Estimates, from a fitted model

# ML-estimated thermal conductivity [W/(cm K)]; ML-estimated highest phonon frequency [cm-1]; ML-estimated Debye temperature [K]; ML-estimated bulk modulus [GPa]
rhodium mononitride (Pnma, orthorhombic) is 0.456 639 480 290
Hg0.8Mg0.2Se is 0.0081 273 160 52
Cs0.75Na2.25GaAs2 is 0.0102 270 220 26
Lu3Na6Y3Pb2F28 is 0.0160 460 330 71
rubidium hexaboride is 0.380 1176 780 130
In2CoNi3S7 is 0.0190 367 290 77
InSb0.97As0.03 is 0.085 190 210 47
Na6Y3Lu3V2F34 is 0.0178 651 330 50
ZrCoAs is 0.078 299 440 170
Al0.26Ga0.74N (P63mc) is 0.365 748 680 200
La0.5Ho0.5Ru4As3 is 0.079 299 350 170
YbCuP (F-43m) is 0.0434 287 290 100
SiS3Bi is 0.0114 627 220 35
Mn0.9Ge0.1S is 0.0217 321 330 64
ZnAsS is 0.0396 353 280 46
CuVS2 is 0.0165 414 320 100
TbAsS is 0.0270 283 330 90
ZrTl6Fe2O9 is 0.0134 654 210 51
Sb3O is 0.0167 360 210 48
Pr4Zr5O16 is 0.0229 745 520 160
CsBiSeO is 0.0060 549 130 26
germanium carbide is 5.4 772 740 200
RbMn3S3 (P63/m, hexagonal) is 0.0184 353 230 27
Tl0.8Ag0.2InS2 is 0.0056 314 180 36
Sc3TaO7 is 0.0230 894 560 170
Gd2Mg3F12 is 0.0331 558 420 80
Te0.96Sb0.04O3 is 0.181 868 490 90
CsKSnF4 is 0.0072 434 190 20
Tb2Ti0.5Se1.5O7 is 0.0171 854 370 100
Sn3Sb6H4O26 is 0.080 1681 470 130
NaBa2P2 is 0.0127 280 220 36
Ni2Sn is 0.297 255 310 160